Surrogate-model predictions

crystal	symmetry	system	theory	remark	result
rock-salt MgO	-	As interstitial migration, q=+1	ML-predicted r2SCAN	-	migration barrier 1 eV
c-In₂O₃	-	Ba–Be defect pair (Ba_In–Beᵢ)	estimated HSE06	shallow levels aren't counted	transition level above valence band (+2/+1) 0.15 eV
4H-SiC	P63mc	vacancy of C next to interstitial Fe	estimated HSE06	-	binding energy (positive if they attract) (v_C(0) + Fe_i(+1) → v_C–Fe_i(+1)) 2.46 eV
alpha-Al2O3	R-3c	B on Al's site next to N on O's site	ML-predicted HSE06	shallow levels aren't counted	transition level below conduction band (-1/-3) 0.31 eV
Y3Al5O12	Ia-3d	Co migration by the interstitial mechanism, garnet, charge +1	ML-estimated r2SCAN	-	migration barrier 0.69 eV
ordered zinc-blende Si₀.₅Ge₀.₅	-	Co interstitial migration, q=+1	ML-estimated r2SCAN	-	migration barrier 0.6 eV
rutile TiO2	P42/mnm	Ca on Ti's site next to Mo on Ti's site	ML-HSE06	shallow levels aren't counted	transition level above valence band (0/-1) 2.44 eV
zinc-blende ZnTe	-	Co interstitial migration, q=-1	estimated r2SCAN	-	migration barrier 0.58 eV
InGaZnO₄	P2/m, #10	Hf–In defect pair (Hf_In–Inᵢ), an ordered alloy	ML-HSE06	-	binding energy (positive if they attract) (Fermi level at the conduction band's bottom) -0.14 eV
hafnon (HfSiO₄)	-	Fe–Re defect pair (Fe_Si–Re_Hf)	ML-predicted HSE06	-	binding energy (positive if they attract) (Fe_Si(-2) + Re_Hf(-2) → Fe_Si–Re_Hf(-4)) -0.42 eV
wurtzite BeO	-	Cu–Na defect pair (Cu_Be–Naᵢ)	ML-predicted HSE06	-	binding energy (positive if they attract) (Cu_Be(-1) + Na_i(+1) → Cu_Be–Na_i(0)) 1.16 eV
HfO2	Pca21	Re on Hf's site next to Si on Hf's site	estimated HSE06	shallow levels aren't counted	transition level below conduction band (-2/-3) 1.06 eV
zircon-type ZrSiO₄	-	In–K defect pair (In_Zr–Kᵢ)	estimated HSE06	-	binding energy (positive if they attract) (In_Zr(0) + K_i(+1) → In_Zr–K_i(+1)) 0.32 eV
monoclinic ZrO2	P21/c	K on Zr's site next to Sc on Zr's site	ML-HSE06	-	binding energy (positive if they attract) (K_Zr(-3) + Sc_Zr(-1) → K_Zr–Sc_Zr(-4)) -0.35 eV
GaP	F-43m	Sn migration by the interstitial mechanism, zinc-blende, charge 0	ML-predicted r2SCAN	-	migration barrier 0.88 eV
tetragonal SnO	-	Bi interstitial migration, q=+5	estimated r2SCAN	-	migration barrier 1.38 eV